Surrogate-model predictions

formula  theory  remark  work of separation W_sep [J/m2]
AlF₃(101̄4) deposited on ScAlO₃(100)  ML-estimated r2SCAN+rVV10  -  2.7
Pm-3m LaCd(100) on I4/m Hf5Te4(110)  ML-estimated r2SCAN+rVV10  -  1.5
bcc W(110) deposited on TiSi₂(021) (Cmcm)  ML-estimated r2SCAN+rVV10  -  4.3
Sr₃BiN(110) deposited on ZnP₂(001)  ML-estimated r2SCAN+rVV10  -  1
fcc Co(110) deposited on AuSn(101̄1)  ML-estimated r2SCAN+rVV10  -  3
F-43m YNiSb(110) on Pnma Bi2S3(100)  ML-estimated r2SCAN+rVV10  -  1.4
film of V(110) on ZnGa₂O₄(001)  ML-estimated r2SCAN+rVV10  this method failed a lab check: a work of adhesion's change between two substrates  2.5
Li(111) deposited on NaO(101̄0)  ML-estimated r2SCAN+rVV10  this method failed a lab check: work of separation  1.2
Cr(110) on ReB2(10−10) (rhenium diboride structure)  ML-estimated r2SCAN+rVV10  this method has passed no lab check, and failed one on pairs that react  5.3
Fd-3m MgCu2(110) on Pn-3m Ag2O(100)  ML-estimated r2SCAN+rVV10  this method failed a lab check: work of separation  3.3
ZrTe(112̄0) deposited on Na₃P(0001)  ML-estimated r2SCAN+rVV10  this method failed a lab check: work of separation  0.9
YIr₂(110) deposited on Sb(0001)  ML-estimated r2SCAN+rVV10  -  2.5